Ba3CaSe4 in Cmmm was studied in ML-r²SCAN+rVV10, where its electron effective mass equals 0.43 electron masses. Within ML-r²SCAN+rVV10, Rb2PuBr2Cl4 in R3, no. 146 is found to have an electron effective mass of 19.2 electron masses. KAlHfSiN4 in P2_1/m, no. 11 was studied in ML-r²SCAN+rVV10, where its electron effective mass equals 0.68 electron masses. BaVCl4 in Cmcm was studied in ML-r²SCAN+U, where its electron effective mass equals 3.5 electron masses. Al15Ga5Si4N20O8 in P-1, no. 2 was studied in ML-r2SCAN, where its electron effective mass equals 0.40 electron masses. strontium manganese fluoride (SrMnF6) in P-1, no. 2 was studied in ML-r2SCAN, where its electron effective mass equals 4.9 electron masses. Within ML-r²SCAN+U+rVV10, silver thallium manganese bromide (AgTlMnBr4) in I-4, no. 82 is found to have an electron effective mass of 1.26 electron masses. Within ML-r2SCAN, lithium peroxide (Li2O2) in C2/m, no. 12 is found to have an electron effective mass of 1.03 electron masses. Within ML-r²SCAN+rVV10, C18H12N6 in P-1, no. 2 is found to have an electron effective mass of 3.6 electron masses. Within ML-r²SCAN+U, SrCr2(SeS3)4 in R-3, no. 148 is found to have an electron effective mass of 3.2 electron masses. Cs2YAsBr6 in Fm-3m, no. 225 was studied in ML-r²SCAN+rVV10, where its electron effective mass equals 0.46 electron masses. Within ML-r²SCAN+U, MgCoAs2O7 in P21/c is found to have an electron effective mass of 0.44 electron masses. thallium copper iron selenide (TlCuFeSe2) in I-4m2, no. 119 was studied in ML-r2SCAN, where its electron effective mass equals 1.50 electron masses. zinc molybdenum oxide (ZnMo2O7) in P-1, no. 2 was studied in ML-r2SCAN, where its electron effective mass equals 4.1 electron masses. Within ML-r²SCAN+rVV10, Ba2AgSbTe in P6_3/mmc, no. 194 is found to have an electron effective mass of 0.40 electron masses. Within ML-r2SCAN, potassium neptunium fluoride (K2NpF6) in Immm, no. 71 is found to have an electron effective mass of 22.0 electron masses. Tl2CdCl2F2 in I4/mmm, no. 139 was studied in ML-r2SCAN, where its electron effective mass equals 0.50 electron masses. potassium mercury zirconium iodide (K2HgZrI6) in R3, no. 146 was studied in ML-r²SCAN+rVV10, where its electron effective mass equals 2.9 electron masses. C8H13BrO7 in P-1 was studied in ML-r²SCAN+rVV10, where its electron effective mass equals 7.6 electron masses. Within ML-r2SCAN, La6Tb18Bi2Os3O42 in C2/c is found to have an electron effective mass of 2.8 electron masses. Within ML-r2SCAN, rubidium chromium fluoride (Rb3CrF7) in Cm, no. 8 is found to have an electron effective mass of 32 electron masses. cesium strontium indium fluoride (CsSrInF6) in C2/c, no. 15 was studied in ML-r²SCAN+U, where its electron effective mass equals 0.67 electron masses. lanthanum copper indium sulfide (La2CuInS4) in Cmcm, no. 63 was studied in ML-r²SCAN+rVV10, where its electron effective mass equals 0.81 electron masses. copper gold chromium oxide (CuAuCrO5) in Pna2_1, no. 33 was studied in ML-r²SCAN+U, where its electron effective mass equals 3.6 electron masses. NaNpO4 in C2/m was studied in ML-r2SCAN, where its electron effective mass equals 7.3 electron masses. Within ML-r2SCAN, hafnium scandium indium oxide (Hf2ScInO7) in R3, no. 146 is found to have an electron effective mass of 0.55 electron masses. Within ML-r²SCAN+rVV10, C6H21BN3Sb in Cc, no. 9 is found to have an electron effective mass of 2.48 electron masses. Within ML-r2SCAN, La2Si3O3N4 in P-421m is found to have an electron effective mass of 1.23 electron masses. Within ML-r2SCAN, BaZr4Sb3N3O24 in P4/mmm, no. 123 is found to have an electron effective mass of 1.56 electron masses. La2CuSbS5 in Pnma, no. 62 was studied in ML-r²SCAN+rVV10, where its electron effective mass equals 0.94 electron masses. Within ML-r2SCAN, BaZnOSe in Cmc21 is found to have an electron effective mass of 0.260 electron masses. Within ML-r2SCAN, HgRuF6 in R-3 is found to have an electron effective mass of 10.2 electron masses.